Machine-learning estimates, not calculations

ML-r²SCAN+rVV10 predicts that I4/mmm HfH2(101) on top of Pmc2_1 ScAlN2(100) [wurtzite (11-20)] (remark: this method failed a lab check: work of separation) has a W_sep of 2 J/m^2.

ML-r²SCAN+rVV10 predicts that R-3m Bi(01-12) on top of Pnma SrCaGe(100) (remark: this method failed a lab check: work of separation) has a W_sep of 1.2 J/m^2.

ML-r²SCAN+rVV10 gives Fddd RuGa2(111) on top of Pnma GeSe(100) a W_sep of 1 J/m^2.